Machine-learning estimates, not calculations

Within estimated r2SCAN+rVV10, the face-centered cubic Pd(100)/cubic Ir<sub>3</sub>Ge<sub>7</sub>(100) interface is found to have a work of separation of 3.72 J/m².

the rhombohedral La<sub>2</sub>GeI<sub>2</sub>(0001)/rhombohedral RbHoO<sub>2</sub>(10-14) interface was studied in estimated r2SCAN+rVV10, where its work of separation equals 0.29 J/m².

the orthorhombic Au<sub>2</sub>O<sub>3</sub>(100)/cubic Si(111) interface was studied in estimated r2SCAN+rVV10, where its work of separation equals 4.34 J/m².

Within estimated r2SCAN+rVV10, Im-3m Fe(110) on Cmcm Hf3AlN(001) is found to have a work of separation of 3.93 J/m².

Within estimated r2SCAN+rVV10, the tetragonal TiAl(001)/tetragonal Ba<sub>3</sub>SiO<sub>5</sub>(001) interface (remark: this method failed a lab check: work of separation) is found to have a work of separation of 1.46 J/m².

Within estimated r2SCAN+rVV10, the β-Co(100)/tetragonal ZnSiAs<sub>2</sub>(100) interface (remark: this method failed a lab check: work of separation) is found to have a work of separation of 2.34 J/m².

the oP<sub>10</sub>-CrB<sub>4</sub>(101)/orthorhombic MoO<sub>3</sub>(100) interface was studied in estimated r2SCAN+rVV10 (remark: this method failed a lab check: work of separation), where its work of separation equals 1.79 J/m².

the hexagonal TiB<sub>2</sub>(10-12)/cubic perovskite RbCaF<sub>3</sub>(110) interface was studied in estimated r2SCAN+rVV10 (remark: this method failed a lab check: work of separation), where its work of separation equals 1.32 J/m².

the orthorhombic YGe<sub>3</sub>(001)/tetragonal AgAlSe<sub>2</sub>(103) interface was studied in estimated r2SCAN+rVV10 (remark: this method failed a lab check: work of separation), where its work of separation equals 1.05 J/m².

Within estimated r2SCAN+rVV10, P63/mmc Hf(10-10) on Pm-3m HoTl(100) is found to have a work of separation of 2.94 J/m².

Within estimated r2SCAN+rVV10, Fm-3m Th(100) on Pm-3m TmAu(110) is found to have a work of separation of 2.19 J/m².

Os(0001) on TiSi(210) (FeB structure) was studied in estimated r2SCAN+rVV10 (remark: this method has passed no lab check, and failed one on pairs that react), where its work of separation equals 4.57 J/m².